Estimates for ideal, clean interfaces

We ran ML-r2SCAN+rVV10 on tetragonal MgF$_2$(100) on top of tetragonal OsAl$_2$(101) and found that its work of separation is 1.21 J/m². When cubic CdS(100) on top of cubic VFeSb(110) is calculated with ML-r2SCAN+rVV10, the work of separation is 2.16 J/m². We ran ML-r2SCAN+rVV10 on Ru(0001) on SiO2(100) (rutile structure) (remark: this method failed a lab check: a work of adhesion's change between two substrates) and found that its work of separation is 0.48 J/m². We ran ML-r2SCAN+rVV10 on hexagonal ZrB$_2$(10$\bar{1}$1) on top of cubic PaIr$_3$(100) and found that its work of separation is 4.95 J/m². When cubic LaBi(100) on top of orthorhombic Ba$_2$ZnAs$_2$(010) is calculated with ML-r2SCAN+rVV10 (remark: this method failed a lab check: work of separation), the work of separation is 0.87 J/m². When cubic SmRh(110) on top of cubic K$_2$SnCl$_6$(110) is calculated with ML-r2SCAN+rVV10 (remark: this method failed a lab check: work of separation), the work of separation is 1.57 J/m². When cubic Co$_2$MnSi(111) on top of orthorhombic Pd$_3$Te$_2$(110) is calculated with ML-r2SCAN+rVV10, the work of separation is 3.14 J/m². We ran ML-r2SCAN+rVV10 on orthorhombic IrSi(101) on top of orthorhombic CaAg(001) and found that its work of separation is 2.36 J/m².